Calculated results with some random noise added

Task: estimate the approximate HSE result for La on the Ca site paired with a F monovacancy in calcium difluoride (CaF₂) (space group Fm-3m).
Answer: trap level E_t − E_v (−/2−) 9.24 eV

Q: What does approximate HSE give for an As substitutional paired with C in an interstitial position in diamond cubic elemental silicon?
A: The trap depth E_c − E_t (0/−) is 0.01 eV.

Q: What does approximate HSE give for Sn on the Hf site paired with an O interstitial in baddeleyite-type hafnium dioxide (remark: the host may rearrange around Sn_Hf–O_i(-4))?
A: The trap level E_t − E_v (2−/4−) is 4.34 eV.

Task: estimate the approximate HSE result for S on the C site paired with a C interstitial in 4H-carborundum (space group P6₃mc) (remark: S_C–C_i(0) has rearranged away from the named sites).
Answer: pair binding energy ((S_C–Cᵢ)⁰ formed from S_C⁺ + Cᵢ⁻, > 0 is attractive) 2.66 eV

Task: estimate the approximate HSE result for Ca on the Al site paired with N on the O site in alpha-aluminium oxide (space group R-3c).
Answer: pair binding energy ((Ca_Al–N_O)²⁻ formed from Ca_Al⁻ + N_O⁻, > 0 is attractive) -1.22 eV

Q: What does approximate HSE give for Si on Zr's site next to Y on Zr's site in monoclinic ZrO2 (space group P21/c) (remark: the host may rearrange around Si_Zr–Y_Zr(+1))?
A: The trap depth E_c − E_t (+/0) is 4.71 eV.

Task: estimate the approximate r²SCAN result for vacancy-mediated vanadium diffusion on the Ti sublattice in hcp titanium (remark: The search reached its limit of time before it had tried every likely hop, so a lower path is likelier than usual).
Answer: migration barrier in all three dimensions 0.35 eV

Q: What does approximate HSE give for S on the As site paired with an In monovacancy in CuAu-type InGaAs₂ (modeled as an ordered alloy) (remark: v_In can rearrange into a lower defect)?
A: The pair binding energy ((S_As–V_In)⁻ formed from S_As⁺ + V_In²⁻, > 0 is attractive) is 1.08 eV.

Q: What does approximate HSE give for a B substitutional paired with a Mg substitutional in cubic diamond (carbon)?
A: The pair binding energy ((B_C–Mg_C)⁺ formed from B_C⁻ + Mg_C⁺ + h⁺, > 0 is attractive) is 3.25 eV.

Q: What does approximate HSE give for Li on Ga's site next to N on O's site in beta-Ga2O3 (space group C2/m) (remark: Li_Ga–N_O(+5) has rearranged away from the named sites; the host may rearrange around Li_Ga–N_O(+5); Li_Ga–N_O(+5) may not be converged)?
A: The pair binding energy ((Li_Ga–N_O)⁵⁺ formed from Li_Ga⁺ + N_O⁴⁺, > 0 is attractive) is 3.57 eV.

Task: estimate the approximate HSE result for Ag migration by the interstitial mechanism in Y3Al5O12 (space group Ia-3d) (garnet, charge +1).
Answer: migration barrier in all three dimensions 0.58 eV

Q: What does approximate HSE give for F on the O site paired with an O monovacancy in zirconium orthosilicate (ZrSiO₄) (space group I4₁/amd)?
A: The trap level E_t − E_v (3+/+) is 3.65 eV.